Surrogate-model predictions for known or invented materials (not first-principles results).

At the ML-r2SCAN+U level, VPtO4·2H2O (space group P21/c, monoclinic) shows a hole mass of 5.4 m_e.